{"formula": "Cs2BeO2", "sg": "I4/mmm", "xc": "ML-r²SCAN", "stiffness coefficient c11 [GPa]": 50}
{"formula": "RhPtAuIn", "sg": "Pmmm", "xc": "ML-r²SCAN", "stiffness coefficient c33 [GPa]": 240}
{"formula": "TiO(SO4)", "sg": "P4/n", "xc": "ML-HSE06", "predicted smallest direct gap [eV]": 4.41}
{"formula": "Cs2ZnCu2Br3Cl3", "sg": "Cmcm", "xc": "ML-r²SCAN+rVV10 shifted to the HSE06 gap", "Δn (long-wavelength limit)": 0.043}